Machine-learning estimates for known or invented materials:

Calculations on non-crystalline In$_{52}$La$_7$S$_{41}$ with ML-r2SCAN+rVV10 (remark: a learned potential made the glass) yield an energy of formation ΔE$_f$ of -0.62 eV per atom. With ML-DFT (r2SCAN), we obtain for Cr$_6$Mg$_4$O$_{12}$S (space group No. 217) (remark: without LO-TO splitting) a highest-frequency Γ mode without LO–TO splitting of 680 cm^-1. With ML-r2SCAN+U, we obtain for AlFeNa$_2$O$_{12}$Si$_4$ (space group No. 5) a shear modulus μ of 76 GPa. With ML-DFT (r2SCAN), we obtain for TaNb4CuMoRh (space group P4/mmm) a bulk modulus B$_0$ of 205 GPa. With ML-DFT (r2SCAN), we obtain for amorphous Fe52Hf48 oxynitride with 48% N (remark: a learned potential made the glass) a static dielectric constant ε$_0$ of 21.8. Calculations on Te on Sn's site in Na4SnTe4 (space group P212121) with ML-hybrid DFT (HSE06) (remark: further charges may be stable) yield an E(0/+) - E$_{VBM}$ of 0.50 eV. With ML-DFT (r2SCAN), we obtain for NbV3SnAs4O3 (space group P4/nmm) an E$_f$ of -1.17 eV per atom. With ML-DFT (r2SCAN), we obtain for NiPtZr$_2$ (space group No. 38) a bulk modulus B$_0$ of 161 GPa. With ML-DFT (r2SCAN), we obtain for LaMgNb$_2$O$_7$ (space group No. 74) a shear modulus μ of 86 GPa. Calculations on non-crystalline Si$_{0.72}$Sc$_{0.23}$Ta$_{0.05}$O$_{1.228}$N$_{0.454}$ with ML-DFT (r2SCAN) (remark: a learned potential made the glass) yield an estimated bandgap energy with band tails included of 3.15 eV. With an ML model of a learned potential, we obtain for non-crystalline Si$_{0.67}$Ta$_{0.33}$O$_{1.602}$N$_{0.376}$ a mass per unit volume of 4.10 g cm⁻³. With ML-DD-RSH-CAM, we obtain for an interstitial H atom in AsOTa (space group No. 14) (remark: further charges may be stable) an E(0/+) - E$_{VBM}$ of 0.90 eV.